Estimated by a model fitted to DFT

Task: estimate the ML-DFT-HSE06 result for a Nb dopant on a Si site adjacent to a Hf dopant on a Si site in zircon (ZrSiO$_4$) (remark: shallow levels aren't counted).
Answer: transition level ε(0/-) measured down from the CBM 1.05 eV

Task: estimate the ML-DFT-HSE06 result for Cu in an interstitial position adjacent to substitutional N in cubic diamond (C) (remark: shallow levels aren't counted).
Answer: transition level ε(2+/+) measured down from the CBM 4.36 eV

Q: What does ML-predicted DFT-HSE06 give for Ge on Si's site next to Nb on C's site in 4H-SiC (P63mc) (remark: shallow levels aren't counted)?
A: The transition level ε(0/-) measured down from the CBM is 0.15 eV.